# Learned estimates of DFT results (not first-principles results)

formula	symmetry	method	remark	result
a-(Nb2O5)0.301(WO3)0.496(Ta2O5)0.203	-	ML-r2SCAN+rVV10	a learned potential made the glass	modulus of elasticity 52.5 GPa
ScAs on β-Ga2O3(100)	-	ML-r2SCAN with HSE06 band edges	this method failed a lab check	electron barrier height 0.25 eV
monoclinic K3Sc19Te24	Cm	ML-r2SCAN+rVV10	-	estimated E_gap 0.00 eV
lithium tantalate (11−20) covered by vanadium(110)	-	ML-r2SCAN+rVV10 with HSE06 band edges	-	electron barrier height 0.94 eV